Machine-learning estimates, not calculations

rutile TiO2, V_Ti vacancy beside a W atom occupying a Ti site | ML-predicted HSE06 | neutral binding energy 3.58 eV
monoclinic ZrO2, substitutional Sr on the Zr sublattice beside Ba at a Zr site | surrogate HSE06 (remark: shallow levels aren't counted) | 0/-2 ionization level above the VBM 1.59 eV
AlN (space group P63mc), Si migration by the vacancy mechanism, wurtzite, on N's site, paired with a vacancy of N, charge +2 | estimated r2SCAN | migration barrier 3.7 eV
monoclinic HfO2, Nb on Hf's site next to Zr on Hf's site | ML-predicted HSE06 | binding energy (positive if they attract) (Nb_Hf(0) + Zr_Hf(0) → Nb_Hf–Zr_Hf(0)) 0 eV
4H-SiC, nearest-neighbour pair of one N atom in an interstitial position and Co at an interstitial site | ML-estimated HSE06 | stabilization energy of the pair in Co_i(+1) + N_i(+1) → Co_i–N_i(+2) 0.82 eV
zinc-blende ZnSe, Mg-on-Zn substitution paired with the Zr_Zn substitutional defect at nearest-neighbour distance | surrogate HSE06 | fixed-charge binding energy (q = +1) 0.08 eV
CdTe (space group F-43m), N_Te bound to a nearest-neighbour Te vacancy in charge state 0, zinc-blende | estimated r2SCAN | hopping barrier for long-range diffusion 1.75 eV
beta-Ga2O3, Ge_Ga-Lu_Ga complex | estimated HSE06 | binding energy (positive if they attract) (Ge_Ga(+1) + Lu_Ga(0) → Ge_Ga–Lu_Ga(+1)) 0.03 eV
hexagonal La2O3 (space group P-3m1), nearest-neighbour configuration of the N-on-O substitution and the Ni interstitial | ML-predicted HSE06 | association energy for N_O(+4) + Ni_i(+2) → N_O–Ni_i(+6) -0.8 eV
HfZrO4 (space group Pc), nearest-neighbor pair of a vacancy on the Hf site and Fe substituting for Hf, an ordered alloy | ML-predicted HSE06 | binding energy associated with Fe_Hf(-1) + v_Hf(-1) → Fe_Hf–v_Hf(-2) 0.27 eV
diamond cubic Si (space group Fd-3m), complex of an extra Fe atom between lattice sites and the Mn_i defect at nearest-neighbour separation | surrogate HSE06 (remark: shallow levels aren't counted) | position of the +1/0 level above the VBM 1.02 eV
rock-salt MgO, Ti_Mg-Zr_Mg pair | ML-predicted HSE06 | binding energy (positive if they attract) (Fermi level at mid-gap) -0.72 eV